## NiSiS$_{3}$ (P2$_{1}$/c)
ML-r²SCAN and r²SCAN+rVV10 results
static dielectric constant ε$_{0}$: 8